Estimates from a network trained on simulations for real and hypothetical materials (not simulated directly).

Calculations on the GaAs0.1875Sb0.8125–In0.625Al0.375As0.75Sb0.25 heterointerface, coherently strained to (001)-oriented InAs with ML-HSE06+SOC (remark: this method failed a lab check) yield a CBO (In0.625Al0.375As0.75Sb0.25 relative to GaAs0.1875Sb0.8125) of -0.15 eV. Calculations on the AlAs–In0.6875Ga0.3125P heterointerface, coherently strained to (001)-oriented In0.375Al0.625As with ML-HSE06+SOC (remark: this method failed a lab check) yield a CBO (In0.6875Ga0.3125P relative to AlAs) of -0.22 eV. With ML-r2SCAN+rVV10 with HSE06 band edges, we obtain for P42/mnm TaO2(100) on R-3c AlF3(10-14) (remark: this method failed a lab check) a Schottky barrier to the conduction band of 3.41 eV. Calculations on trigonal CaAcZrCoO6 (P-3m1, trigonal) with ML-r2SCAN+U yield a me* of 1.08 m0. Calculations on CdF2(111) with a Bi(0001) overlayer with ML-r2SCAN+rVV10 (remark: this method failed a lab check) yield an interfacial work of separation of 0.38 J/m^2. With ML-r2SCAN+rVV10, we obtain for corundum-type Ga2O3(0001) with an Ir(001) overlayer (remark: this method failed a lab check) an interfacial work of separation of 1.63 J/m^2. Calculations on PdSn4 on Ge(110) with ML-DFT (r2SCAN) yield a γ_int of 0.59 J/m^2. With ML-DFT-PBEsol, we obtain for tetragonal SmFeZn2Ga4 (P-4m2, tetragonal) a compression modulus of 95 GPa. Calculations on Ba2SrYO6 (Imm2) with ML-DFT (r2SCAN) (remark: without LO-TO splitting) yield an ω_max(Γ) of 771 cm^-1. With ML-r2SCAN with HSE06 band edges, we obtain for a Fe5Si3/c-BN(001) Schottky junction (remark: this method failed a lab check) a Schottky barrier to the conduction band of 3.22 eV. Calculations on the HfO2/FeLu interface with ML-DFT (r2SCAN) (remark: a learned potential made the glass; this method failed a lab check) yield a metal gate effective work function of 3.33 eV. With ML-r2SCAN+rVV10, we obtain for orthorhombic K2Pa2Se5 (Cmce, orthorhombic) an estimated E_gap of 0.07 eV.